Machine-learning estimates for known or invented materials (not first-principles results)

| compound | space group | case | theory | remark | result |
|---|---|---|---|---|---|
| rhombohedral AlB3Ba3O9 | R-3 | - | ML-r²SCAN | - | electronic permittivity by r2SCAN 3.19 |
| orthorhombic AlBe12N17Si6 | P212121 | - | ML-r²SCAN | - | shear modulus 195 GPa |
| DyVO4 | I41/amd | - | ML-r²SCAN | without LO-TO splitting | highest zone-center phonon 917 cm⁻¹ |
| tetragonal Fe2Ge2La | I4/mmm | (001) surface | ML-RPBE | - | adsorption energy of CO by RPBE -0.89 eV |
| monoclinic Br2CuFLi | C2/m | - | ML-r²SCAN+U | - | formation energy -1.41 eV per atom |
| crystalline Hf3ScN4/amorphous HfO2, with 2 interfacial O atoms per nm² | - | - | ML-r²SCAN | a learned potential made the glass; this method failed a lab check | effective work function 3.63 eV |
| monoclinic Ca2MoO8Te | P2 | (10-1) surface | ML-r²SCAN+U | - | ionization energy 7.07 eV |
| Cu(001)/rock salt-structured ScN(001) interface | - | - | ML-r²SCAN+rVV10 with HSE06 band edges | - | electron barrier -0.18 eV |
| rhombohedral GeO6TeTl2 | R3 | - | ML-r²SCAN+rVV10 | - | estimated band gap 2.52 eV |
| tetragonal Ir3Pt4Zr | P4/mmm | - | ML-r²SCAN | - | estimated band gap 0.00 eV |
| orthorhombic AgAuCa2 | Pmc21 | - | ML-r²SCAN | - | plasma frequency 4.24 eV |
| I4/mmm VNi3(112) on C2/c Nb2O5(100) | - | - | ML-r²SCAN+rVV10 with HSE06 band edges | this method failed a lab check | electron barrier 0.49 eV |
| cubic ZnS(110) grown on hexagonal MoSe2(0001) | - | - | ML-r²SCAN+rVV10 with HSE06 band edges | - | valence offset (film less substrate) -1.38 eV |
| amorphous Zn0.33Ga0.32Al0.2In0.15O1.335 | - | - | ML-r²SCAN | a learned potential made the glass | static dielectric constant 11.8 |
| monoclinic AgO6V2 | C2/m | (10-1) surface | ML-r²SCAN | - | adsorption energy of H by r2SCAN -1.65 eV |
| cubic Mg4N12P6S | I-43m | point defect F_{S} | ML-HSE | further charges may be stable | transition level above valence band (+1/0) 3.77 eV |
| monoclinic AgBaS6Sn2 | C2/c | - | ML-r²SCAN+rVV10 | - | shear modulus 12.8 GPa |
| monoclinic BK3P2 | C2/c | point defect Nd_{K} | ML-HSE | further charges may be stable; 4f levels left out | transition level above valence band (0/-1) 2.34 eV |
| junction between InxGa1−xAs (x = 0.5625) and In0.625Ga0.375As0.5P0.5 on a (001) GaSb substrate | - | - | ML-HSE06 + spin-orbit coupling | this method failed a lab check | hole barrier from the first layer into the second 0.10 eV |
| amorphous Si0.74Al0.18Ta0.08O1.95 | - | - | an ML model of a learned potential | - | density 2.65 g/cm³ |
| orthorhombic ScGe2(010) on hexagonal InN(10-10), fit 2 | - | - | ML-r²SCAN+rVV10 with HSE06 band edges | this method failed a lab check | electron barrier -0.84 eV |
| PdZn on CdZnTe2(110) | - | - | ML-r²SCAN with HSE06 band edges | this method failed a lab check | electron barrier 0.57 eV |
| NaAgSiF6 | P21212 | - | ML-r²SCAN | - | electronic permittivity 2.07 |
| orthorhombic AlBe4SbSe4 | Cmc21 | - | ML-HSE | - | formation energy -0.72 eV per atom |
| tetragonal Mg3NNa5Sb | P4mm | - | ML-r²SCAN | - | bulk modulus 23.5 GPa |
| ZnS0.1875Se0.3125Te0.5/In0.1875Al0.8125As0.75Sb0.25 on AlAs0.25Sb0.75(001) | - | - | ML-HSE06 + spin-orbit coupling | this method failed a lab check | hole barrier from the first layer into the second -0.31 eV |
| trigonal Cd2Nb6O11Yb | P-3m1 | - | ML-r²SCAN | - | estimated band gap 0.00 eV |
| triclinic Cl3EuI6KNa3Sb | P-1 | - | ML-r²SCAN | - | estimated band gap 0.68 eV |
| monoclinic BiO6ScSr2 | P21/c | point defect Zr_{Sc}, optimal growth conditions for forming the defect | ML-r²SCAN with HSE06 band edges | further charges may be stable | formation energy with Fermi level in mid gap -0.35 eV |
| amorphous Sb13Se67Ti20 | - | - | ML-r²SCAN+rVV10 | a learned potential made the glass | Young's modulus 26.4 GPa |
| amorphous Ta0.58Si0.19Zr0.14Pb0.09O2.2 | - | - | ML-r²SCAN with HSE06's shift | a learned potential made the glass; this method failed a lab check | estimated Tauc gap 4.71 eV |
| amorphous Zn0.89Hf0.11O1.11 | - | - | ML-r²SCAN+rVV10 | a learned potential made the glass | density 6.18 g/cm³ |